compound, symmetry, system, functional, VBM depth below vacuum [eV]
Sr4Cr2Te2S5(101) surface, "P4/mbm, No. 127", from the bulk band edges, ML-r2SCAN+rVV10, 4.56
In2Te3(10-10) surface, "P6_3mc, No. 186", from the bulk band edges, ML-DFT-HSE06, 5.40
SrScF4(100) surface, "I4/mcm, No. 140", from the bulk band edges, ML-r2SCAN+U, 3.34
KLuS2, R-3m, "(0001) surface, from the bulk band edges", ML-r2SCAN+rVV10, 1.94